A fitted model's guesses for possibly hypothetical materials:

* Mg5(BS3)3F (Pnma, No. 62), V_F[0], under fluorine-rich conditions: ML-r2SCAN E_f 6.22 eV
* magnesium iridium oxide (Mg6IrO8) (Fm-3m, No. 225), V_O[0], under oxygen-rich conditions: ML-r2SCAN E_f 4.41 eV
* calcium manganese telluride (CaMn3Te4) (P-4m2, No. 115), V_Te[0], under tellurium-rich conditions: ML-r2SCAN+rVV10 E_f 3.44 eV
* Tl2HgSiTe4 (I-42m), neutral Te vacancy, Te-rich: ML-r2SCAN+rVV10 E_f 1.37 eV
* Nd2AuGe (Amm2), neutral Au vacancy, Au-rich: ML-r2SCAN E_f 2.04 eV
* AgRuS2 (P21/m), neutral S vacancy, S-rich: ML-r2SCAN E_f 2.53 eV
* strontium oxide (SrO) (Fm-3m, No. 225), V_Sr[0], under strontium-rich conditions: ML-r2SCAN E_f 8.42 eV
* KZr6NCl14 (Cmce, No. 64), V_Cl[0], under chlorine-rich conditions: ML-r2SCAN+rVV10 E_f 4.28 eV
* SrCaLuInTe4 (P2/m), neutral Te vacancy, Te-rich: ML-r2SCAN+rVV10 E_f 3.99 eV
* K2SnN2 (Ibam), neutral N vacancy, N-rich: ML-r2SCAN E_f 1.27 eV
* Ge2Ir4O3 (P-1, No. 2), V_O[0], under oxygen-rich conditions: ML-r2SCAN E_f 2.80 eV
* molybdenum sulfide (Mo3S) (Pm-3n, No. 223), V_Mo[0], under molybdenum-rich conditions: ML-r2SCAN E_f 0.71 eV